Learned estimates of DFT results.

Calculations on the (103) face of V2Pt2Ti [I4/mmm] with ML-DFT (r2SCAN) yield a work function of 4.2 eV. Calculations on the (103) surface of Pd6Ir [Pnma] with ML-DFT (r2SCAN) yield a work function of 5.1 eV. With ML-DFT (r2SCAN), we obtain for the (01-12) face of Nb3ON [R-3] a work function of 3.3 eV. With ML-DFT (r2SCAN), we obtain for the (10-10) face of SrPd2Al [P63/mmc] a work function of 3.4 eV. With ML-DFT (r2SCAN), we obtain for the (001) face of Sr2PdIn [P4/mmm] a work function of 3.5 eV. With ML-r²SCAN+rVV10, we obtain for the (001) face of InGaSe2 [I4/mcm] a work function of 4.6 eV. Calculations on the (111) face of Eu2ZnH6 [Fm-3m] with ML-DFT (r2SCAN) yield a work function of 2.3 eV. Calculations on the (110) face of Sc7Cr3Ni17Pd8 [P2] with ML-DFT (r2SCAN) yield a work function of 4.1 eV. With ML-DFT (r2SCAN), we obtain for the (001) face of Mn4Al5Sn [P4/nmm] a work function of 4.7 eV. Calculations on the (100) face of Ti3Pt5 [Ibam] with ML-DFT (r2SCAN) yield a work function of 4.5 eV. With ML-DFT (r2SCAN), we obtain for the (021) surface of Ti3MoN4 [Cmmm] a work function of 2.9 eV. Calculations on the (107) face of CoPd7As2 [I4/mmm] with ML-DFT (r2SCAN) yield a work function of 4.8 eV.